Estimated by a model fitted to DFT

Crystal  Symmetry  System  Method  Result
GaP  F-43m  interstitial As atoms carrying total charge +3, zinc-blende  estimated r2SCAN  energy barrier for diffusion (excluding formation) 1.44 eV
monoclinic HfO2  -  Ba on Hf's site next to a vacancy of Hf  ML-HSE06  binding energy when E_F lies at the host's own trapped hole's level 1.41 eV